crystal & space group & case & theory & remark & result \\
\hline
Ga(010)/Zr-terminated SrZrO3(010) & - & - & ML-r²SCAN+rVV10 with HSE06 band edges & - & φBn 1.83 eV \\
AlPO4 (aluminium orthophosphate) & P3_121 & neutral Vac_O defect, at the O-rich extreme & ML-r²SCAN+rVV10 & - & energy of formation 5.07 eV \\
Pt2Pd4B & Fddd & - & ML-DFT (r2SCAN) & - & estimated band-gap energy 0.00 eV \\
KNa3Cd4F12 & Pnma & - & ML-DFT (r2SCAN) & - & hole effective mass mh* 2.69 m₀ \\
amorphous SiO2/HfO2 with an oxide layer of 75% Ti and 25% Na & - & - & ML-DFT (r2SCAN) & a learned potential made the glass; this method failed a lab check; the HfO2 is largely crystalline & gate threshold voltage shift -0.597 V \\
MnCdI4 & P-43m & temperature: 300 & ML-DFT (r2SCAN) & - & isotope-pure κph at room temperature, averaged over directions (BTE, r2SCAN) 0.56 W/(m·K) \\
MgIn2S4 & Fd-3m & - & ML-r²SCAN, quasi-harmonic to first order & - & αV/3 at room temperature (r2SCAN) 8.2 ×10⁻⁶ K⁻¹ \\
Ni6OF11 & Amm2 & - & ML-hybrid DFT (HSE06) & - & estimated band-gap energy 2.52 eV \\
Sb(0001)/brookite-type TiO2(110) & - & - & ML-r²SCAN+rVV10 with HSE06 band edges & - & φBn 0.55 eV \\
Nb0.9Gd0.1O1.75N0.44/4H-SiC interface & - & - & ML-r²SCAN with hybrid band edges & a learned potential made the glass; this method failed a lab check & electron barrier height -0.66 eV \\
delta-diholmium trisulfide & - & - & ML-DFT (r2SCAN) & - & electron band mass 0.63 m₀ \\
PtMo24W7 (211) & Fm-3m & - & ML-DFT (r2SCAN) & - & γ_surf 3.32 J/m^2 \\